Estimated by a model fitted to DFT

sapphire (alumina), H_i-Sn_Al pair by ML-HSE06 → binding energy (positive if they attract) (Sn_Al(-1) + H_i(-1) → Sn_Al–H_i(-2)) 0.3 eV
4H-silicon carbide [P6_3mc, No. 186], Si_C-Li_C pair by surrogate HSE06 → binding energy (positive if they attract) (Li_C(-1) + Si_C(0) → Li_C–Si_C(-1)) 0.92 eV
HfO2 [Pca21], Fe migration by the interstitial mechanism, polar orthorhombic, charge +3 by ML-HSE06 → migration barrier 3.05 eV
diamond cubic silicon [Fd-3m, No. 227], K_Si-Ag_Si pair by ML-estimated HSE06 → binding energy (positive if they attract) (between neutral defects) 2.49 eV
cassiterite (tin dioxide), H_i-N_O pair by ML-predicted HSE06 → binding energy (positive if they attract) (N_O(+5) + H_i(+1) → N_O–H_i(+6)) -1.22 eV
hexagonal gallium nitride, Na_i-H_i pair by estimated HSE06 → binding energy (positive if they attract) (between neutral defects) 1.66 eV
tetragonal germanium dioxide, Cr_i-Nb_Ge pair by ML-HSE06 → binding energy (positive if they attract) (Fermi level at mid-gap) -0.51 eV
HfZrO4 [Pc], K on Zr's site next to Na on Zr's site, an ordered alloy by ML-HSE06 → binding energy (positive if they attract) (between neutral defects) 1.74 eV